Surrogate-model predictions

- 3C-SiC, As atom at an interstitial site in the -1 charge state: estimated r2SCAN hopping barrier for long-range diffusion 1.77 eV